Machine-learning estimates, not calculations

With ML-predicted HSE06, we obtain for Mg on Hf's site next to interstitial Cr in monoclinic HfO2 (P21/c) (remark: shallow levels aren't counted) a (+/0) charge transition level below the CBM of 2.9 eV.